Q: What does ML-r²SCAN give for ZrTi7Si2N3 (Im-3m)?
A: The visible light transmission (VLT) through a 10 nm film is 24 %.

Q: What does ML-r2SCAN+rVV10 give for SrTh3RuS3 (P4/mmm)?
A: The negative of the ratio of the real to the imaginary part of the permittivity at 633 nm is 0.0.

Q: What does ML-r²SCAN give for Sr2CoSn6 (P4mm)?
A: The total solar absorptance of an opaque surface is 38 %.

Q: What does ML-r²SCAN give for PdScF6 (P-1)?
A: The average phonon frequency is 275 1/cm.

Q: What does ML-r2SCAN+rVV10 give for YGaSnSe (R3m)?
A: The lattice vibrational free energy at 298 K is -43 meV per atom.

Task: estimate the ML-r²SCAN result for Ti9Zn2Ni4Mo3 (P-42m).
Answer: compressional wave velocity 5.9 km s⁻¹

Task: estimate the ML-r²SCAN result for ScLa3Au8 (R3m).
Answer: lowest plasmon energy 11 eV

Task: estimate the ML-r²SCAN result for Ba4Ga6O13 (Iba2).
Answer: Debye temperature from the mean lattice vibrational frequency 609 K

Task: estimate the ML-r²SCAN result for Zr12InAgIr2 (P-3).
Answer: θ_CW 43 K

Task: estimate the ML-r²SCAN result for V2NiRu (I4/mmm).
Answer: Im ε_inter at ħω = 0.75 eV 62

Q: What does ML-r2SCAN shifted to the HSE06 gap give for Cs3GdGe3O8(OH)2 (Pnma)?
A: The η_max of an ideal 0.5 μm thick solar cell (direct transitions only) is 0 %.

Q: What does ML-r²SCAN give for Cu4As3AlSe8 (P1)?
A: The binding energy of the electron polaron is 5 meV.

Task: estimate the ML-r2SCAN+rVV10 with HSE06 band edges result for C on Ti's site in Ba4TiAs4 (P-43n) (remark: further charges may be stable).
Answer: transition level ε(-/0) measured down from the CBM 0.3 eV

Q: What does ML-r2SCAN shifted to the HSE06 gap + spin-orbit coupling give for C6H15NO8 (P21)?
A: The predicted onset–gap separation (E_onset − E_gap) is 0.10 eV.

Task: estimate the ML-r2SCAN+rVV10 result for KF(100) [Fm-3m] on Na2Te(110) [Fm-3m].
Answer: shortest interatomic distance across the interface 2.3 Å

Task: estimate the ML-r2SCAN+rVV10 result for F-43m ZnS(100) on F-43m SiC(111)B.
Answer: shortest interatomic distance across the interface 2.0 Å